Output of a DFT surrogate for known or invented materials.

C₁₄H₁₈Cl₂N₆O₆ in P1̄ was studied in ML-r2SCAN+rVV10, where its estimated band gap volume deformation potential equals 0.85 eV.
Within ML-r²SCAN, CaCu₂GeS₄ in C2 is found to have an estimated band gap volume deformation potential of 0.78 eV.
C₁₂H₁₀OsKN₁₀ in C2/c was studied in ML-r2SCAN+rVV10, where its estimated band gap volume deformation potential equals 0.16 eV.
KCa₂Si₃O₈(OH) in P1̄ was studied in ML-r²SCAN, where its estimated band gap volume deformation potential equals -4.85 eV.